Predictions of a model fitted to DFT for possibly hypothetical materials

At the ML-r2SCAN level, a (10-10)-oriented surface of hexagonal HfMn9Ge2B7 (P63mc, no. 186) shows a surface energy of 2.15 J/m².

At the ML-PBEsol level, a (111)-oriented surface of orthorhombic Tb3ReB7 (Cmcm, no. 63) shows a surface energy of 2.24 J/m².